## interface of Ga₀.₄₃₇₅In₀.₅₆₂₅As with Mg₀.₉₃₇₅Cd₀.₀₆₂₅Se grown on InP(001)
ML-HSE06 with spin–orbit coupling results
remark: this method failed a lab check
conduction band discontinuity ΔEc (positive if higher in the second layer): 0.99 eV

## amorphous Si44Co33H23 at 2.183 g/cm³
ML-r2SCAN results
remark: a learned potential made the glass
ε(0): 15.2